Surrogate-model predictions

Task: estimate the surrogate r2SCAN+rVV10 result for orthorhombic nickel monoboride (010)/tantalum nitride (11-20) (P-6m2).
Answer: work of separation 3.52 J/m²

Q: What does surrogate r2SCAN+rVV10 give for R-3m GeSb2Te4(0001) on R3m KBrO3(11-20)?
A: The work of separation is 0.23 J/m².

Task: estimate the surrogate r2SCAN+rVV10 result for cubic zirconia(111)/orthorhombic iron diarsenide (001).
Answer: work of separation 0.88 J/m²

Task: estimate the surrogate r2SCAN+rVV10 result for tetragonal diplatinum silicide (112)/hexagonal Ti2GaC(0001).
Answer: work of separation 4.79 J/m²

Q: What does surrogate r2SCAN+rVV10 give for hexagonal nickel antimonide (10-11)/cubic strontium selenide (100) (remark: this method failed a lab check: work of separation)?
A: The work of separation is 0.95 J/m².

Q: What does surrogate r2SCAN+rVV10 give for Ru(0001) on IrO2(110) (rutile structure) (remark: this method has passed no lab check, and failed one on pairs that react)?
A: The work of separation is 2.99 J/m².

Task: estimate the surrogate r2SCAN+rVV10 result for hexagonal cadmium selenide (10-10)/orthorhombic Ag2GeS3(110).
Answer: work of separation 0.48 J/m²

Task: estimate the surrogate r2SCAN+rVV10 result for cubic barium fluoride (110)/tetragonal lanthanum copper oxyselenide (100).
Answer: work of separation 0.71 J/m²

Q: What does surrogate r2SCAN+rVV10 give for cubic magnesium selenide (100)/cubic cobalt(II,III) oxide (100)?
A: The work of separation is 1.89 J/m².

Task: estimate the surrogate r2SCAN+rVV10 result for P63/mmc Mg(0001) on Fd-3m HfW2(111).
Answer: work of separation 3.66 J/m²

Q: What does surrogate r2SCAN+rVV10 give for tetragonal tantalum tetratelluride (100)/cubic iridium(110)?
A: The work of separation is 1.99 J/m².

Task: estimate the surrogate r2SCAN+rVV10 result for hexagonal technetium(10-11)/hexagonal Pt2Si3(0001).
Answer: work of separation 3.86 J/m²

Q: What does surrogate r2SCAN+rVV10 give for orthorhombic titanium monosilicide (110)/trigonal samarium oxysulfide (01-11) (remark: this method failed a lab check: work of separation)?
A: The work of separation is 1.07 J/m².

Task: estimate the surrogate r2SCAN+rVV10 result for P63/mmc YCuO2(10-10) on Fm-3m PrN(100).
Answer: work of separation 1.09 J/m²

Task: estimate the surrogate r2SCAN+rVV10 result for Pnna BiNbO4(100) on P3121 GeO2(10-10).
Answer: work of separation 2.06 J/m²

Q: What does surrogate r2SCAN+rVV10 give for F-43m BeS(110) on Fm-3m BaS(100)?
A: The work of separation is 0.4 J/m².